Learned estimates of DFT results for possibly hypothetical materials.

ML-r²SCAN+rVV10 with HSE06 band edges predicts that O on Se's site in SrTeSe3 in P212121 (remark: further charges may be stable) has an acceptor ionization energy (0/-) of 1.2 eV.